Formula	Symmetry	Case	Theory	Result
RaAsF7	No. 2	temp. 300 K	ML-r²SCAN	isotopically pure lattice thermal conductivity 0.70 W/(m K)
Sr2Se3	No. 88	temperature: 300	ML-r²SCAN+rVV10	mean lattice thermal conductivity with one isotope of each element at 300 K by the Boltzmann equation in r2SCAN 1.26 W/(m K)
Zn2P2S7	C2	at 300 K	ML-r²SCAN	isotopically pure lattice thermal conductivity 4.8 W/(m K)
AlCoLa2O6	No. 148	temp. 300 K	ML-r²SCAN	isotopically pure lattice thermal conductivity 5.1 W/(m K)